Machine-learning estimates, not calculations

| Compound | Theory | Remark | W$_{sep}$ [J m-2] |
|---|---|---|---|
| tetragonal Ir$_3$Si(001) grown on c-BN(100) | ML-estimated r2SCAN+rVV10 | this method failed a lab check: work of separation | 4.1 |
| fcc silver(100) grown on cubic MgPd(111) | ML-estimated r2SCAN+rVV10 | - | 2.3 |
| ruthenium diboride (210) (ruthenium diboride structure)–iridium(001) interface | ML-estimated r2SCAN+rVV10 | this method has passed no lab check, and failed one on pairs that react | 4.6 |
| P-3m1 CaZn2P2(0001) on Fm-3m ThO2(111) | ML-estimated r2SCAN+rVV10 | - | 1.5 |
| orthorhombic BiTi$_8$O$_7$(010) grown on bcc potassium(100) | ML-estimated r2SCAN+rVV10 | - | 0.9 |
| I4/mmm Pt2Si(112) on P-3m1 PtTe2(0001) | ML-estimated r2SCAN+rVV10 | - | 1.2 |
| α-Cr$_2$O$_3$(01$\bar{1}$2) grown on cubic magnesium sulfide (100) | ML-estimated r2SCAN+rVV10 | - | 1.8 |
| CsCl-type YbIn(111) grown on zircon-type NbBO$_4$(110) | ML-estimated r2SCAN+rVV10 | this method failed a lab check: work of separation | 1.7 |
| kagome CoSn(0001) grown on hexagonal scandium oxysulfide (0001) | ML-estimated r2SCAN+rVV10 | this method failed a lab check: work of separation | 0.9 |
| P-421c Pd4Se(001) on Fm-3m CaO(100) | ML-estimated r2SCAN+rVV10 | this method failed a lab check: work of separation | 1.3 |
| Pm-3n Mo3Si(100) on I41md NbP(001) | ML-estimated r2SCAN+rVV10 | - | 5.2 |
| Im-3m Cs(110) on Pm-3m Ni3Si(111) | ML-estimated r2SCAN+rVV10 | - | 1.2 |
| P4/mmm MnPt(001) on P63/mmc PtSn(10-10) | ML-estimated r2SCAN+rVV10 | - | 2.6 |
| rhombohedral Ba$_2$NF(10$\bar{1}$4) grown on tetragonal InGaP$_2$(100) [zincblende (110)] | ML-estimated r2SCAN+rVV10 | - | 1 |
| I41/amd Mo2N(001) on Pa-3 PtAs2(100) | ML-estimated r2SCAN+rVV10 | this method failed a lab check: work of separation | 2.7 |
| α-Pa(101) grown on hexagonal tungsten diselenide (0001) | ML-estimated r2SCAN+rVV10 | this method failed a lab check: work of separation | 1.3 |